Q: What does ML-r²SCAN+rVV10 give for FLiBe in No. 227?
A: The energy of formation is -3.38 eV per atom.